Neural-network predictions for possibly hypothetical materials

crystal  symmetry  case  theory  result
InAs (110) covered by Hf5Sn3  -  -  ML-r2SCAN  energy per unit interface area -0.07 J m⁻²
V2Ni6As3PO21  P21  at 300 K  ML-r2SCAN+U  κ_L (isotopically pure) 4.9 W/(m·K)